Machine-learning estimates for real and hypothetical materials (not first-principles results)

| crystal | symmetry | functional | estimated band gap [eV] |
|---|---|---|---|
| CaCoPN | P4/nmm | ML-HSE | 0.00 |
| Cs2F5Li3Mg5O20Sn10 | P-6c2 | ML-HSE | 3.35 |